Values estimated by a neural network for real and hypothetical materials (not simulated directly)

ML-r2SCAN+rVV10 run on lead sulfide (331) (Fm-3m, cubic), from the bulk band edges finished: ionization potential (IP) = 4.34 eV
ML-DFT (r2SCAN) run on ScPtP (P-62m, hexagonal) finished: predicted VBM–CBM gap = 0.00 eV
ML-r2SCAN+U on a learned potential's paths run on Sc2Si4O11 (C2, monoclinic), Sc vacancy migration, ion charge: 2, path: the easiest finished: migration energy ΔE_m = 2.17 eV
ML-r2SCAN+rVV10 run on Zn5SnTe6 (131) (C2/m, monoclinic), from the bulk band edges finished: ionization potential (IP) = 4.80 eV
ML-hybrid DFT (HSE06) run on P2LaO3 (Cmc2_1, orthorhombic) finished: predicted VBM–CBM gap = 0.81 eV
ML-r2SCAN+U run on HfV2O7 (R-3m) finished: B_0 = 63 GPa
ML-r2SCAN+rVV10 run on Rb3CuS2 (Pmc2_1, orthorhombic) finished: effective mass of electrons = 0.44 m0
ML-r2SCAN+rVV10 run on melt-quenched amorphous SiO2–P2O5–Al2O3 (76.5 mol% SiO2, 14.8 mol% P2O5, 8.6 mol% Al2O3) (remark: a learned potential made the glass) finished: Young's modulus = 64 GPa